Machine-learning estimates, not calculations

| Compound | Space group | Case | Theory | Result |
|---|---|---|---|---|
| SiGe, ordered as zinc blende (the real alloy is random) | - | extra, interstitial C atom next to a Li interstitial | surrogate HSE06 | binding energy associated with C_i(0) + Li_i(+1) → C_i–Li_i(+1) 0.61 eV |
| 4H-SiC | - | Te-on-Si substitution and the K_i defect side by side | ML-HSE06 | complex binding energy with E_F at mid-gap -0.89 eV |
| polar orthorhombic HfO2 | - | Lu on Hf's site next to Si on Hf's site | estimated HSE06 | binding energy (positive if they attract) (Lu_Hf(-1) + Si_Hf(-2) → Lu_Hf–Si_Hf(-3)) -0.1 eV |
| wurtzite GaN | P63mc | Mg_Ga-V_Ga pair | ML-estimated HSE06 | binding energy (positive if they attract) (Mg_Ga(-1) + v_Ga(+1) → Mg_Ga–v_Ga(0)) 0.56 eV |